Surrogate-model predictions for materials that may not exist (not calculations).

We ran ML-r²SCAN+U on the (100) surface of Al2FeHgF10 [Cmc21] and found that its average surface stress (fxx + fyy)/2 (positive in tension) is 0.5 N/m.

We ran ML-r²SCAN on a Sc₁₃Cr₃In₃Ge₈(101̄0) slab [P3̄m1, trigonal] and found that its average surface stress (fxx + fyy)/2 (positive in tension) is 1.3 N/m.

We ran ML-r²SCAN on an YPd₃Si(105) slab [P4mm, tetragonal] and found that its average surface stress (fxx + fyy)/2 (positive in tension) is 1.1 N/m.

We ran ML-r²SCAN on the (110) surface of Ti5AgSb2 [I4/mcm] and found that its average surface stress (fxx + fyy)/2 (positive in tension) is 1.6 N/m.

When a Rh₅Pd₂(001) slab [C2/c, monoclinic] is calculated with ML-r²SCAN, the average surface stress (fxx + fyy)/2 (positive in tension) is 2.0 N/m.

We ran ML-r²SCAN on a Sc₄SnS₂(310) slab [Cmcm, orthorhombic] and found that its average surface stress (fxx + fyy)/2 (positive in tension) is 1.2 N/m.

When a scandium metaphosphate(101̄) slab [C2/c, monoclinic] is calculated with ML-r²SCAN, the average surface stress (fxx + fyy)/2 (positive in tension) is 0.7 N/m.

We ran ML-r²SCAN on a TiTa₃(112) slab [Immm, orthorhombic] and found that its average surface stress (fxx + fyy)/2 (positive in tension) is 2.5 N/m.

When the (21-30) surface of NiAs [P63/mmc] is calculated with ML-r²SCAN, the average surface stress (fxx + fyy)/2 (positive in tension) is 1.2 N/m.

We ran ML-r²SCAN+rVV10 on a SrZnY₂(103) slab [I4/mmm, tetragonal] and found that its average surface stress (fxx + fyy)/2 (positive in tension) is 0.5 N/m.

When a monocalcium gallate(311) slab [Fd3̄m, cubic] is calculated with ML-r²SCAN, the average surface stress (fxx + fyy)/2 (positive in tension) is 1.5 N/m.

We ran ML-r²SCAN+U on a CaLaBO₄(110) slab [I4mm, tetragonal] and found that its average surface stress (fxx + fyy)/2 (positive in tension) is 0.9 N/m.